Learned estimates of DFT results for real and hypothetical materials:

At the ML-r2SCAN meta-GGA level, Ra2TaMoO6 (space group P4/mmm) shows a predicted bandgap energy of 0.05 eV.